Rough figures, taken from calculations and perturbed at random.

Here the Ec(YF3) - Ec(LuNbO4) for a film of orthorhombic yttrium fluoride (101) on monoclinic lutetium niobate (010) is given by approximate r2SCAN+rVV10 with HSE06 band edges as 2.80 eV.
Using approximate r2SCAN, we find that the energy of the lowest-lying structure found with net charge +1 and pair distance 3.26 Å, referenced to the closest pair for F on O's site next to Ti on Hf's site in HfO2 (Pca21) is 0.32 eV.
Approximate r2SCAN+rVV10 with HSE06 band edges | a film of monoclinic barium dititanate (10-1) on tetragonal AlGaAs2 (100) [zincblende (110)] | Ec(BaTi2O5) - Ec(AlGaAs2) | about -1.1 eV
As for In in place of Al or Ga at the interface of AlAs on GaAs(001) (1.56×10¹⁴ per cm²), the impurity segregation energy (interface minus bulk AlAs) with approximate HSE06 comes out at about 0.02 eV.
System: substitutional In on the Al or Ga site at the Al0.5Ga0.5As/GaAs(001) heterointerface (sheet concentration of 1.56×10¹⁴ atoms/cm²); functional: approximate r2SCAN; band offset shift (Al0.5Ga0.5As − GaAs): about 0.0 eV.
If you need the impurity segregation energy (interface minus bulk GaAs) for Te in place of As or P at the interface of In0.5Ga0.5P on GaAs(001) (1.56×10¹⁴ per cm²), approximate HSE06 gives 0.0 eV.
Question: For a vacant oxygen site next to aluminum at the yttrium position in cubic Y2O3, what is the energy of the lowest-lying structure found with net charge +2 and pair distance 4.97 Å, referenced to the closest pair in approximate r2SCAN? Answer: 1.1 eV.
